Output of a DFT surrogate for real and hypothetical materials

Task: estimate the ML-r²SCAN result for a (011)-oriented surface of AsHgK2SbSr in #26.
Answer: surface energy 0.37 J/m2

Q: What does ML-r²SCAN with HSE06 band edges give for TaRh$_3$ on β-Ga$_2$O$_3$(001) (remark: this method failed a lab check)?
A: The electron barrier is 0.52 eV.

Q: What does ML-r²SCAN give for In$_2$SnTe in #122?
A: The predicted band gap is 0.00 eV.

Q: What does ML-r²SCAN give for ScNi2 on InAlAs2(001)?
A: The interface energy is 0.18 J/m².

Task: estimate the ML-r²SCAN with HSE06 band edges result for TiPt$_8$ on InAs(001) (remark: this method failed a lab check).
Answer: electron barrier -0.29 eV

Q: What does ML-HSE06 with spin–orbit coupling give for the GaSb$_{0.25}$As$_{0.75}$–Ga$_{0.5}$In$_{0.5}$As heterointerface on a (110) GaAs$_{0.625}$Sb$_{0.375}$ substrate (remark: this method failed a lab check)?
A: The electron barrier from the first layer into the second is -0.20 eV.

Q: What does ML-r²SCAN+U give for a cuprous ferrite(11-20) slab in #166 (from the bulk band edges)?
A: The ionization potential is 4.85 eV.

Task: estimate the ML-r²SCAN result for ScPt$_2$Si in #194.
Answer: resistivity at 300 K 20.9 μΩ cm

Q: What does ML-r²SCAN give for Ti$_5$Sc$_3$ in #193?
A: The bulk modulus is 82 GPa.

Q: What does ML-HSE give for KFeAlH6 in P312?
A: The electronic permittivity is 3.52.

Task: estimate the ML-r²SCAN+rVV10 with HSE06 band edges result for P42/mnm MgF2(100) on C2/m PaOBr3(10-1).
Answer: valence offset (film less substrate) -3.90 eV

Task: estimate the ML-r²SCAN+rVV10 result for BaCaHgAs$_2$ in #36.
Answer: hole mass 0.36 m_e

Q: What does ML-r²SCAN give for a tin(IV) fluoride(110) slab in #141?
A: The surface energy is 0.39 J/m2.

Q: What does ML-r²SCAN+U give for Fe$_7$CrW$_{12}$O$_{48}$ in #146?
A: The shear modulus is 25.7 GPa.

Task: estimate the ML-HSE result for Si on Ga's site in AgHg2GaS4 in I-42m (remark: further charges may be stable).
Answer: transition level above valence band (+1/0) 1.17 eV

Task: estimate the ML-r²SCAN result for ruthenium monosilicide in #198.
Answer: electronic permittivity by r2SCAN 27.4